Machine-learning estimates, not calculations

compound & functional & remark & work of interfacial separation [J m-2] \\
\hline
β-WP$_2$ (010) on rhombohedral Al$_2$O$_3$ (01$\bar{1}$2) & ML-r2SCAN+rVV10 & this method failed a lab check: work of separation & 0.66 \\